# ML estimates for known or invented materials (not first-principles results)

TlLaS3 (Ibca) was studied in ML-r²SCAN, where its shear modulus equals 15.3 GPa. Mg and Ca on each other's sites in Ca2Mg2As3 (C2/m) (charge: 0) was studied in ML-r²SCAN, where its close anti-site pair energy equals 1.53 eV. tetragonal Cu2CdSnTe4(001)/tetragonal TmOI(001) was studied in ML-r2SCAN+rVV10 (remark: this method failed a lab check), where its separation work equals 0.22 J/m2. Within ML-HSE06, Rb2RuBr6 (C2/m) is found to have a predicted band-gap energy of 1.52 eV. Within ML-HSE06 + SOC, Si0.96875Sn0.03125/Si0.90625Ge0.09375 on Si(110) (remark: this method failed a lab check) is found to have a VBO (first layer relative to the second layer) of 0.04 eV. O on In's site in Bi2ScInO6 (R3) was studied in ML-HSE06 (remark: further charges may be stable), where its transition level ε(0/−) measured from the VBM equals 1.19 eV. Within ML-r²SCAN, (Cs,Eu)Ox-inserted amorphous SiO2/HfO2 (inserted cations: 50% Cs, 50% Eu) (remark: a learned potential made the glass; this method failed a lab check; the HfO2 is largely crystalline) is found to have a Vt shift of -1.329 V. C7H5ClN2O2 (P-1) was studied in ML-r2SCAN+rVV10, where its bulk modulus K equals 14.9 GPa. Mn3WC4 (Cmmm) was studied in ML-r²SCAN, where its shear modulus equals 171 GPa. Within ML-HSE06, CsRbLiFeH6 (P4mm) is found to have a predicted band-gap energy of 3.01 eV. Within ML-r²SCAN, SrMg2Th2O7 (P42/mnm) is found to have a valence-band hole effective mass of 2.19 m0. Mn5Rh4Pt (R-3m) was studied in ML-r²SCAN, where its predicted band-gap energy equals 0.00 eV.